Compound & Symmetry & Method & Remark & Highest phonon wavenumber at q = 0 (without LO–TO splitting) [1/cm] \\
\hline
SmSbAs$_2$S$_6$ & #6 & ML-DFT-r2SCAN & without LO-TO splitting & 388 \\
CaScCH & #186 & ML-DFT-r2SCAN & without LO-TO splitting & 941 \\
Gd6TeS12 & R-3 & ML-DFT-r2SCAN & without LO-TO splitting & 351 \\
Ca$_6$Ge$_2$Si & #71 & ML-DFT-r2SCAN & without LO-TO splitting & 251 \\
Yb3P6Se6N8 & P-3 & ML-DFT-r2SCAN & without LO-TO splitting & 1170 \\
iron iridium oxide FeIr$_3$O$_8$ & #71 & ML-DFT-r2SCAN & without LO-TO splitting & 726 \\
Cs3TaO4 & P2/c & ML-DFT-r2SCAN & without LO-TO splitting & 813 \\
MnNbO$_3$F & #151 & ML-r2SCAN+rVV10 & without LO-TO splitting & 847 \\
Rb2Sr6Lu3H27 & P-1 & ML-DFT-r2SCAN & without LO-TO splitting & 1656 \\
barium mercury aluminum oxide Ba$_7$HgAl$_{16}$O$_{32}$ & #1 & ML-DFT-r2SCAN & without LO-TO splitting & 920 \\
Ca2As2O7 & P21 & ML-DFT-r2SCAN & without LO-TO splitting & 924 \\
LiScFe$_2$O$_8$·2H$_2$O & #2 & ML-DFT-r2SCAN & without LO-TO splitting & 3738 \\
monoclinic AgCr6Ba4N6 & P21/c, #14 & ML-DFT-r2SCAN & without LO-TO splitting & 708 \\
ordered Th$_7$Hf$_{3.5}$Ti$_{0.5}$O$_{22}$ & #1 & ML-r2SCANh & without LO-TO splitting & 729 \\
Li11GdGa3O12 & P4/ncc & ML-DFT-r2SCAN & without LO-TO splitting & 750 \\
K$_6$AlSiSe$_7$ & #4 & ML-r2SCAN+rVV10 & without LO-TO splitting & 486 \\
tantalum tungsten sulfide Ta$_2$W$_2$S$_{11}$ & #2 & ML-HSEsol & without LO-TO splitting & 526 \\
Na$_2$B$_4$O$_7$ & #2 & ML-DFT-HSE06 & without LO-TO splitting & 1552 \\
Mg$_2$ZnTe$_3$O$_{12}$ & #162 & ML-DFT-r2SCAN & without LO-TO splitting & 772 \\
Ti$_2$Mn$_6$GeO$_{12}$ & #146 & ML-DFT-r2SCAN & without LO-TO splitting & 694 \\
C20H14SSe & P-1 & ML-DFT-r2SCAN & without LO-TO splitting & 3106 \\
PdMnIrSn & F-43m & ML-DFT-r2SCAN & without LO-TO splitting & 191 \\
LaHfNi2Sb2 & I-42d & ML-DFT-r2SCAN & without LO-TO splitting & 203 \\
strontium ruthenium titanium oxide Sr$_3$RuTi$_2$O$_9$ & #164 & ML-r2SCAN+U & without LO-TO splitting & 824 \\
Zr5Rh6 & P-3m1 & ML-r2SCAN+rVV10 & without LO-TO splitting & 225 \\
lanthanum hafnium vanadium oxide La$_3$HfV$_5$O$_{19}$ & #15 & ML-DFT-r2SCAN & without LO-TO splitting & 960 \\
HfZr2Si2 & P4/mbm & ML-DFT-r2SCAN & without LO-TO splitting & 399 \\
rhombohedral RhAg2Cl6 & R-3, #148 & ML-r2SCAN+rVV10 & without LO-TO splitting & 321 \\
magnesium vanadium oxide MgV$_2$O$_4$ & #88 & ML-r2SCAN+U & without LO-TO splitting & 667 \\
calcium iridium oxide CaIr$_2$O$_6$ & #12 & ML-DFT-r2SCAN & without LO-TO splitting & 682 \\
NaSr4CaSi5 & P4/nmm & ML-DFT-r2SCAN & without LO-TO splitting & 427 \\
gallium hafnium oxide Ga$_2$HfO$_5$ & #2 & ML-DFT-HSE06 & without LO-TO splitting & 812 \\